Machine-learning estimates, not calculations

Interstitial Co atoms [+2] in SiC [P63mc] (4H) was studied in ML-r2SCAN, where its rate-limiting migration barrier equals 2.33 eV.